# Neural-network predictions (not simulated directly)

formula, space group, functional, maximum local spin magnetic moment μ_spin within a sphere [Bohr magnetons]
CaCo4B4, P42/nmc, ML-DFT (r2SCAN), 0.67